Approximate values from a learned model (not first-principles results)

1. CaRe on an a-HfO2 substrate: ML-r2SCAN (remark: a learned potential made the glass) unrelaxed W_sep 2.76 J m⁻²
2. amorphous GeAsTe (atomic ratio Ge:As:Te = 20:29:51): an ML model of a learned potential volumetric mass density 5.17 g/cm³
3. Ir(111)–PbI2 monolayer interface: ML-r2SCAN+rVV10 unrelaxed work of adhesion 0.45 J m⁻²
4. C20H22Mo2N2O8 (No. 2): ML-r2SCAN+rVV10 effective mass of electrons 9.4 mₑ
5. cubic ScAl3(100)/α-Li3N(10-10): ML-r2SCAN+rVV10 with HSE06 band edges (remark: this method failed a lab check) electron barrier height 0.10 eV
6. C18H17NO4 (No. 4): ML-r2SCAN+rVV10 (remark: without LO-TO splitting) maximum zone-center phonon frequency (no LO-TO splitting) 3220 cm-1
7. YAsS3 (No. 62), Y_{As} defect, growth conditions most conducive to defect formation: ML-r2SCAN+rVV10 with HSE06 band edges (remark: further charges may be stable) formation energy (EF = Eg/2) 0.51 eV
8. Bi(01-12)–MoS2 monolayer interface: ML-r2SCAN+rVV10 unrelaxed work of adhesion 0.36 J m⁻²
9. titanium aluminum boride (Ti3AlB4) (No. 187): ML-r2SCAN enthalpy of formation -0.92 eV per atom
10. SmCu7AgSb2Pt3 (No. 55): ML-r2SCAN bulk elastic modulus 140 GPa
11. potassium sodium rhenium nitride (K3Na3Re2N6) (No. 189), at a temperature of 300 K: ML-r2SCAN kL (no isotope scattering) 1.64 W/(m·K)
12. MoO3Cl (No. 1): ML-r2SCAN+U+rVV10, with HSE06's ε∞ static dielectric constant ε0 10.8
13. chromium zirconium bromide (CrZr6Br12) (No. 2): ML-r2SCAN enthalpy of formation -1.40 eV per atom
14. barium gold gallium sulfide (BaAu3GaS4) (No. 19), temperature: 300: ML-r2SCAN+rVV10 isotopically pure average lattice thermal conductivity at 300 K (r2SCAN, BTE) 0.75 W/(m·K)
15. infinite-layer barium cuprate, V_{Ba} migration, ion charge: 2, path: the easiest: ML-HSE06 on a learned potential's paths migration barrier 2.03 eV
16. amorphous Si–Y–Mg–Al–O–N (21.3 at.% Si, 8.6 at.% Y, 7 at.% Mg, 4.1 at.% Al, 39.5 at.% O and 19.5 at.% N): ML-r2SCAN with HSE06's shift (remark: a learned potential made the glass; this method failed a lab check) predicted optical gap E_opt from Tauc extrapolation 4.89 eV